Approximate values: calculated results with some random noise added.

System: interstitial Na at the Si0.5Ge0.5/Si(001) interface (impurity sheet density 1.69×10¹⁴ cm⁻²) (remark: the alloy is an ordered stand-in); functional: approximate r²SCAN; E_seg (relative to bulk Si0.5Ge0.5): 0.0 eV.
Question: For substitutional As on Si site 4 of plane 4, with 4 Si nearest neighbors, in sample 14 of an amorphous Ti0.50Si0.50 contact to Si, what is the E_seg (bulk → site) in approximate HSE06 (VASP, unrelaxed)? Answer: about -0.33 eV.
The approximate HSE transition level ε(2-/-) measured down from the CBM for calcium at the hafnium position neighboring calcium at the hafnium position in monoclinic hafnium dioxide (P21/c, monoclinic) (remark: the host may rearrange around Ca_Hf–Ca_Hf(-1); the host may rearrange around Ca_Hf–Ca_Hf(-2)) is 4.31 eV.
For the interface of KNbO3 with Ba0.5Ca0.5TiO3, coherently strained to (001)-oriented KNbO3, we find the approximate dielectric-dependent hybrid + spin-orbit coupling valence band offset (first layer relative to the second layer) to be -0.1 eV.
The approximate r2SCAN with HSE06 band edges number for the ΦBn of Zr2Rh on InGaP2(110) (remark: this method failed its lab check) is about 0.99 eV.
